Surrogate-model predictions

o-HfO2 (Pca21), B_Hf-H_i pair; ML-HSE06 (remark: shallow levels aren't counted); 0/-2 level, VBM-referenced 4.24 eV
wurtzite GaN, nearest-neighbor pair of a Cu atom occupying a Ga site and Al substituting for Ga; ML-predicted HSE06 (remark: shallow levels aren't counted); energy of the 0/-1 transition above the valence band top 0.71 eV
BN (F-43m), nearest-neighbor pair of interstitial carbon and titanium in place of one boron atom; surrogate HSE06 (remark: shallow levels aren't counted); -1/-2 level, VBM-referenced 5.54 eV
HfZrO4 (Pc), one Mn atom in an interstitial position as a nearest neighbour of one Ta atom in place of a host Hf atom, an ordered alloy; estimated HSE06 (remark: shallow levels aren't counted); ε(0/-1) above the valence band maximum 4.74 eV
β-Ga2O3, 1NN complex of one Ni atom in place of a host Ga atom with W on the Ga sublattice; estimated HSE06 (remark: shallow levels aren't counted); 0/-1 charge-state transition energy above the VBM 3.9 eV